Rough figures, taken from calculations and perturbed at random

approximate HSE06 run on diamond cubic Si (Fd-3m), Al on Si's site next to interstitial Si (remark: Al_Si–Si_i(+2) has rearranged away from the named sites; Al_Si–Si_i(+1) has rearranged away from the named sites) finished: transition level above valence band (+2/+1) = -0.05 eV
approximate HSE06 run on wurtzite AlN, Si on Al's site finished: ε(+1/-1) above the valence band maximum = 5.54 eV
approximate HSE06 run on zinc-blende InP, Cd occupying one In site and Zn occupying one In site side by side (remark: the host may rearrange around Cd_In–Zn_In(0); Cd_In–Zn_In(-1) may not be converged) finished: energy of the 0/-1 transition above the valence band top = -0.13 eV
approximate HSE06 run on monoclinic ZrO2 (P21/c), nearest-neighbor pair of interstitial F and Mg in place of one Zr atom (remark: Mg_Zr–F_i(-1) can rearrange into a lower defect; Mg_Zr–F_i can rearrange into a lower defect) finished: (-1/-3) level measured from the valence band maximum = 2.12 eV
approximate HSE06 run on cubic BN, C at a N site beside C in place of one N atom finished: -1/-2 level, VBM-referenced = 2.6 eV
approximate HSE06 run on periclase (MgO), Sc occupying one Mg site and a vacancy left by a missing Mg atom side by side finished: location of ε(+1/0) above the valence band edge = -0.23 eV
approximate HSE06 run on tungstenite (WS2) (P63/mmc), one N atom in place of a host S atom in the first coordination shell of the W vacancy (remark: N_S–v_W(-3) may not be converged) finished: (-2/-3) level measured from the valence band maximum = 1.43 eV
approximate HSE06 run on polar orthorhombic HfO2, complex of an Al_Hf substitution and substitutional yttrium on the hafnium sublattice finished: position of the 0/-2 level above the VBM = 1.2 eV
approximate HSE06 run on alpha-Al2O3 (R-3c), La-on-Al substitution and substitutional Y on the Al site on neighbouring sites finished: transition level above valence band (0/-1) = 7.5 eV
approximate HSE06 run on crystalline InGaZnO4, with Ga and Zn ordered in rows, one H atom in an interstitial position paired with Sn on the In sublattice at nearest-neighbour distance (remark: at or just beyond a band edge in HSE06) finished: +2/0 level relative to the VBM = 3.44 eV
approximate HSE06 run on germanium, S on the Ge site paired with a vacancy on the Ge site finished: (0/-1) level measured from the valence band maximum = 0.62 eV
approximate HSE06 run on tetragonal SrTiO3, Al_Ti substitutional defect next to a single Sc atom replacing Ti (remark: sensitive to the host's soft mode; the perfect host can distort, which the reference lacks; the host may rearrange around Al_Ti–Sc_Ti(0)) finished: 0/-2 level, VBM-referenced = 0.14 eV
approximate HSE06 run on anatase TiO2, substitutional F on the O sublattice next to N on the O site (remark: F_O–N_O(+8) may not be converged; F_O–N_O(+6) has rearranged away from the named sites; F_O–N_O(+6) may not be converged) finished: energy of the +8/+6 transition above the valence band top = 1.07 eV
approximate HSE06 run on 4H-SiC, Ga replacing a Si atom next to Mg at a Si site (remark: at or just beyond a band edge in HSE06) finished: position of the +1/0 level above the VBM = 0.06 eV
approximate HSE06 run on zinc-blende SiGe, 1NN complex of one F atom in an interstitial position with the Si monovacancy, an ordered alloy (remark: v_Si–F_i(+1) can rearrange into a lower defect; v_Si–F_i(0) can rearrange into a lower defect) finished: location of ε(+1/0) above the valence band edge = 0.16 eV
approximate HSE06 run on zinc-blende GaAs, single Cu atom replacing Ga with one Zn atom in place of a host Ga atom as its nearest neighbour finished: E(-1/-2) − E_VBM = 0.28 eV
approximate HSE06 run on cubic Y2O3 (Ia-3), Hf replacing an Y atom finished: ε(+1/0) above the valence band maximum = 5.35 eV
approximate HSE06 run on rutile SnO2, missing Sn atom (remark: the host may rearrange around v_Sn(-1); v_Sn can rearrange into a lower defect) finished: energy of the -1/-3 transition above the valence band top = 2.53 eV
approximate HSE06 run on beta-Si3N4 (P63/m), nearest-neighbor pair of Hf at a Si site and Hf in place of one Si atom (remark: some electrons of Hf_Si–Hf_Si(-3) may be the host's own) finished: ε(-2/-3) referenced to the valence band edge = 5.24 eV
approximate HSE06 run on α-quartz SiO2 (P3221), complex of a Ga_Si substitution and tin replacing a silicon atom (remark: the host may rearrange around Ga_Si–Sn_Si(+1)) finished: position of the +1/0 level above the VBM = 0.23 eV
approximate HSE06 run on diamond, substitutional B on the C site immediately neighbouring one O atom in place of a host C atom finished: +1/0 level relative to the VBM = 1.14 eV
approximate HSE06 run on bixbyite Sc2O3, F on O's site next to a vacancy of O finished: transition level above valence band (-1/-3) = 5.44 eV
approximate HSE06 run on bulk 2H-WSe2, single W vacancy with P substituting for Se as its nearest neighbour (remark: P_Se–v_W(+1) can rearrange into a lower defect; P_Se–v_W(0) can rearrange into a lower defect; P_Se–v_W can rearrange into a lower defect) finished: transition level above valence band (+1/0) = -0.16 eV
approximate HSE06 run on HfZrO4 (Pc), one Ta atom in place of a host Hf atom adjacent to one Sr atom in place of a host Hf atom, an ordered alloy (remark: the host may rearrange around Sr_Hf–Ta_Hf(+1)) finished: transition level above valence band (+1/-1) = 0.53 eV
approximate HSE06 run on HfSiO4 (I41/amd), Si_Hf-Si_Hf pair (remark: Si_Hf–Si_Hf(+4) may not be converged) finished: transition level for +4/+3 relative to the VBM = 0.3 eV
approximate HSE06 run on CaF2 (Fm-3m), Y_Ca-V_Ca complex (remark: the host may rearrange around Y_Ca–v_Ca(-3); at or just beyond a band edge in HSE06) finished: energy of the -1/-3 transition above the valence band top = 9.04 eV
approximate HSE06 run on cuprite Cu2O, Zn_Cu-V_O pair finished: thermodynamic +1/0 level above the valence band = 1.34 eV
approximate HSE06 run on sinoite (Si2N2O), Al_Si-N_O pair finished: transition level above valence band (-1/-2) = 3.31 eV
approximate HSE06 run on zinc-blende GaSb (F-43m), Si-on-Sb substitution adjacent to a vacancy left by a missing Sb atom (remark: Si_Sb–v_Sb(-2) can rearrange into a lower defect; the host may rearrange around Si_Sb–v_Sb(-2); Si_Sb–v_Sb can rearrange into a lower defect) finished: transition level above valence band (0/-2) = 0.44 eV
approximate HSE06 run on 2H-MoS2 (P63/mmc), F-on-S substitution in the first coordination shell of the F_S substitutional defect (remark: F_S–F_S(+2) has its parts in two layers) finished: E(+2/+1) − E_VBM = 0.47 eV
approximate HSE06 run on wurtzite GaN (P63mc), V_Ga-H_i complex finished: 0/-1 level relative to the VBM = 0.97 eV
approximate HSE06 run on β-Ga2O3, first-neighbour pair formed by Sn on the Ga sublattice and S at a site normally held by O finished: transition level above valence band (+3/+1) = 1.46 eV